Mo6NiZn3N2 (molybdenum nickel zinc nitride) in P2_1, neutral V(N), N-rich by ML-r2SCAN => E_f 1.8 eV
NbRhGe (niobium rhodium germanide) in F-43m, neutral V(Ge), Ge-rich by ML-LDA => E_f 5.0 eV
Sr3Pd2Al9 intermetallic in P-3m1, neutral V(Al), Al-rich by ML-r2SCAN => E_f 1.1 eV
Ti4Pd2N (titanium palladium nitride) in Fd-3m, neutral V(Ti), Ti-rich by ML-r2SCAN => E_f 2.7 eV
Y2OSe2 in P2_1/c, neutral V(Y), Y-rich by ML-r2SCAN => E_f 9.3 eV
AgCd2AlS4 (silver cadmium aluminum sulfide) in Pmn2_1, neutral V(Ag), Ag-rich by ML-r2SCAN+rVV10 => E_f 1.5 eV
AgBSeS in Cc, neutral V(Ag), Ag-rich by ML-r2SCAN+rVV10 => E_f 0.4 eV
Mo3Te5 (molybdenum telluride) in C2/m, neutral V(Te), Te-rich by ML-r2SCAN+rVV10 => E_f 2.3 eV
CaNb2V2O11 (calcium niobium vanadium oxide) in R-3m, neutral Vac(V), V-rich by ML-r2SCAN => E_f 12.4 eV
FeO(OH)·H2O in Cmc2_1, neutral V(O), O-rich by ML-r2SCAN => E_f 3.0 eV
Zn3CdGe4Te12 in P-31m, neutral Cd vacancy, Cd-rich by ML-r2SCAN => E_f 1.6 eV
Ca4TaBe10CrN12 in Pmn2_1, neutral V(Ca), Ca-rich by ML-r2SCAN => E_f 3.1 eV
KCoMnTe2 in Cc, neutral Te vacancy, Te-rich by ML-r2SCAN => E_f 2.9 eV
Pd3Sc2Se2 (palladium scandium selenide) in R-3m, neutral V(Sc), Sc-rich by ML-r2SCAN => E_f 3.0 eV
K2BiSbS4 in R-3m, neutral Sb vacancy, Sb-rich by ML-r2SCAN+rVV10 => E_f 2.8 eV
MnPtGe in Pnma, neutral Mn vacancy, Mn-rich by ML-r2SCAN => E_f 1.2 eV